A fitted model's guesses (not first-principles results):

We ran ML-DFT (r2SCAN) on a Rh₂Ge contact to zinc telluride (001) and found that its interfacial energy is 1.0 J/m². We ran ML-DFT (r2SCAN) on TiGa3 on F-terminated diamond(110) and found that its interfacial energy is -3.5 J/m². We ran ML-DFT (r2SCAN) on an IrSn₂ contact to aluminum phosphide (001) and found that its interfacial energy is 1.1 J/m². When a Nb₃In contact to β-Ga₂O₃(100) is calculated with ML-DFT (r2SCAN), the interfacial energy is -0.2 J/m². When Pt7Cu on InAlAs2(001) is calculated with ML-DFT (r2SCAN), the interfacial energy is -0.4 J/m². We ran ML-DFT (r2SCAN) on Mn3GaC on Si(001) and found that its interfacial energy is 2.2 J/m². When a ditungsten boride contact to Ga₂AsP(001) is calculated with ML-DFT (r2SCAN), the interfacial energy is 1.9 J/m². When a niobium diboride contact to zinc telluride (001) is calculated with ML-DFT (r2SCAN), the interfacial energy is 1.3 J/m². When Ni2In on O-terminated diamond(110) is calculated with ML-DFT (r2SCAN), the interfacial energy is 1.0 J/m². When a platinum monogermanide contact to AlGaN₂(0001) is calculated with ML-DFT (r2SCAN), the interfacial energy is 1.4 J/m². We ran ML-DFT (r2SCAN) on YS on InGaAs2(110) and found that its interfacial energy is 0.3 J/m². When a copper diselenide contact to Ga₂AsP(001) is calculated with ML-DFT (r2SCAN), the interfacial energy is 0.2 J/m².